{"formula": "Ba3GaSn2O9", "sg": "P-3m1, no. 164", "xc": "ML-DFT-r2SCAN", "ratio of absorption cross-section to particle volume for a small sphere suspended in water at wavelengths of 400 to 700 nm [μm²/μm³]": 1.89}
{"formula": "Sr2IrAu3Ge4", "sg": "P-4m2", "xc": "ML-DFT-r2SCAN", "ratio of absorption cross-section to particle volume for a small sphere suspended in water at wavelengths of 400 to 700 nm [μm²/μm³]": 25.1}